Task: estimate the ML-r²SCAN with HSE06 band edges result for titanium on the tin site in kesterite CZTS (remark: further charges may be stable).
Answer: transition level above valence band (0/-1) 1.0 eV

Q: What does ML-HSE give for Co on Zn's site in Zn2TeSe in P-4m2 (remark: further charges may be stable)?
A: The transition level above valence band (0/-1) is 1.7 eV.

Task: estimate the ML-r²SCAN+rVV10 with HSE06 band edges result for iron on the arsenic site in silicon arsenide in No. 12 (remark: further charges may be stable).
Answer: transition level above valence band (0/-1) 0.7 eV

Task: estimate the ML-DD-RSH-CAM result for zirconium on the lanthanum site in La3CuSnSe7 in No. 173 (remark: further charges may be stable).
Answer: transition level above valence band (0/-1) 2.1 eV

Task: estimate the ML-r²SCAN+rVV10 with HSE06 band edges result for C on Sb's site in BaSb2F12 in P-1 (remark: further charges may be stable).
Answer: transition level above valence band (0/-1) 4.0 eV

Q: What does ML-HSE give for sodium on the barium site in Ba5Se4O in No. 71 (remark: further charges may be stable)?
A: The transition level above valence band (0/-1) is 0.3 eV.

Task: estimate the ML-HSE result for interstitial copper in beryllium telluride in No. 186 (remark: further charges may be stable).
Answer: transition level above valence band (0/-1) 2.3 eV

Task: estimate the ML-DD-RSH-CAM result for nickel on the zirconium site in SrZr4(AsO4)6 in No. 148 (remark: further charges may be stable).
Answer: transition level above valence band (0/-1) 2.9 eV